Estimates for ideal, clean interfaces

At the ML-estimated r²SCAN+rVV10 level, cubic LaNi2(110) on CsCl-type LiTl(110) shows a work of separation (WoS) of 1.69 J/m2.
At the ML-estimated r²SCAN+rVV10 level, F-43m GaAs(110) on Fm-3m Mg2Si(110) shows a work of separation (WoS) of 1.06 J/m2.
At the ML-estimated r²SCAN+rVV10 level, trigonal Ni2In3(10-10) on cementite-type Cr3C(001) shows a work of separation (WoS) of 3.82 J/m2.
According to ML-estimated r²SCAN+rVV10, P63/mmc MnAs(10-11) on Pmc21 AlInN2(110) [wurtzite (10-10)] (remark: this method failed a lab check: work of separation) has a work of separation (WoS) of 1.61 J/m2.
According to ML-estimated r²SCAN+rVV10, tetragonal Zr2Ni(110) on tetragonal FePt(101) has a work of separation (WoS) of 4.27 J/m2.
At the ML-estimated r²SCAN+rVV10 level, zircon-type CaCrO4(101) on rhombohedral Sb2Te3(0001) shows a work of separation (WoS) of 0.28 J/m2.
At the ML-estimated r²SCAN+rVV10 level, P4/mmm CuAu(110) on Pm-3m KTaO3(100) (remark: this method failed a lab check: work of separation) shows a work of separation (WoS) of 0.53 J/m2.
According to ML-estimated r²SCAN+rVV10, tetragonal Hf3Si2(111) on enargite-type Cu3PSe4(110) (remark: this method failed a lab check: work of separation) has a work of separation (WoS) of 2.7 J/m2.
At the ML-estimated r²SCAN+rVV10 level, P212121 Ag2SiO3(011) on R-3m RbTbS2(10-14) shows a work of separation (WoS) of 1.24 J/m2.
According to ML-estimated r²SCAN+rVV10, cubic ZrIr3(111) on tetragonal MnF2(101) (remark: this method failed a lab check: work of separation) has a work of separation (WoS) of 1.56 J/m2.
At the ML-estimated r²SCAN+rVV10 level, rhombohedral KNdTe2(10-14) on cubic Cu3TaSe4(110) shows a work of separation (WoS) of 0.65 J/m2.
According to ML-estimated r²SCAN+rVV10, P6/mmm SrAg5(0001) on P-4m2 AlGaAs2(100) [zincblende (110)] (remark: this method failed a lab check: work of separation) has a work of separation (WoS) of 1.33 J/m2.
According to ML-estimated r²SCAN+rVV10, I41/amd WB(001) on P4/nmm BaHCl(001) (remark: this method failed a lab check: work of separation) has a work of separation (WoS) of 0.72 J/m2.
At the ML-estimated r²SCAN+rVV10 level, tetragonal Ni3P(110) on cubic Ca(100) shows a work of separation (WoS) of 2.35 J/m2.
According to ML-estimated r²SCAN+rVV10, I4/mmm La2BiO2(101) on Pnnm OsAs2(010) (remark: this method failed a lab check: work of separation) has a work of separation (WoS) of 1.29 J/m2.
At the ML-estimated r²SCAN+rVV10 level, hexagonal WC(10-10) on monoclinic TaSe3(001) shows a work of separation (WoS) of 1.13 J/m2.
At the ML-estimated r²SCAN+rVV10 level, fcc Ag(110) on rhombohedral TlBiTe2(0001) (remark: this method failed a lab check: work of separation) shows a work of separation (WoS) of 0.78 J/m2.
According to ML-estimated r²SCAN+rVV10, B2 TbMg(100) on hexagonal Hf5Ge3(10-10) has a work of separation (WoS) of 2.93 J/m2.
At the ML-estimated r²SCAN+rVV10 level, fcc Al(100) on zinc-blende ZnTe(100) (remark: this method failed a lab check: work of separation) shows a work of separation (WoS) of 0.68 J/m2.
According to ML-estimated r²SCAN+rVV10, orthorhombic SrHfO3(010) on tetragonal ZnSnP2(100) has a work of separation (WoS) of 0.6 J/m2.
According to ML-estimated r²SCAN+rVV10, orthorhombic Sr2Ta2O7(010) on cubic BaZrO3(100) has a work of separation (WoS) of 1.19 J/m2.
According to ML-estimated r²SCAN+rVV10, Cmcm LaRh(010) on P-3m1 Ti2O(0001) has a work of separation (WoS) of 3 J/m2.
According to ML-estimated r²SCAN+rVV10, orthorhombic PdSe2(001) on trigonal Te(10-10) has a work of separation (WoS) of 0.39 J/m2.
At the ML-estimated r²SCAN+rVV10 level, delafossite PtCoO2(11-20) on rhombohedral PdCoO2(0001) shows a work of separation (WoS) of 3.28 J/m2.